Estimated by a model fitted to DFT

Crystal & Method & Remark & Result \\
\hline
orthorhombic W$_{2}$C (010)/hexagonal Ta$_{2}$GaC (0001) & ML-estimated r²SCAN+rVV10 & - & separation work 5.6 J m-2 \\
Pm-3m VTc(111) on Pca21 ZrO2(100) & ML-estimated r²SCAN+rVV10 & this method failed a lab check: work of separation & separation work 2.6 J m-2 \\
cubic Pt (111)/cubic BaNbO$_{3}$ (111) & ML-estimated r²SCAN+rVV10 & - & separation work 4.3 J m-2 \\
NiAl (110)/PdCoO$_{2}$ (01$\bar{1}$2) stack & ML-estimated r²SCAN+rVV10 & this method has passed no lab check, and failed one on pairs that react & ideal work of separation (W$_{sep}$) 2.4 J m-2 \\
Immm Nb3B4(001) on Pm-3m Ca3BiN(100) & ML-estimated r²SCAN+rVV10 & this method failed a lab check: work of separation & separation work 1.6 J m-2 \\
Pm-3m HfRu(100) on I4/mmm Ca4As2O(001) & ML-estimated r²SCAN+rVV10 & this method failed a lab check: work of separation & separation work 2.2 J m-2 \\
hexagonal Ti$_{2}$InN (0001)/rhombohedral LaAlO$_{3}$ (10$\bar{1}$1) & ML-estimated r²SCAN+rVV10 & this method failed a lab check: work of separation & separation work 2 J m-2 \\
cubic TaN (100)/orthorhombic Pd$_{2}$B (010) & ML-estimated r²SCAN+rVV10 & - & separation work 2.3 J m-2 \\